- CeMnAu (Cmcm): ML-r²SCAN plasma energy ħω_p 2.38 eV
- Zn4CrSi4Ni4Rh3 (P2/c, no. 13): ML-r²SCAN plasma energy ħω_p 2.85 eV
- intermetallic Sc2MgAl9 (P4/mmm, no. 123): ML-r²SCAN plasma energy ħω_p 5.62 eV
- LiZn4 (C2/c): ML-r²SCAN plasma energy ħω_p 7.02 eV